Estimates for ideal, clean interfaces

[ML-predicted r2SCAN+rVV10] cubic cesium hydride (100)/hexagonal SrAgP(10-12) stack: work of separation = 0.7 J m-2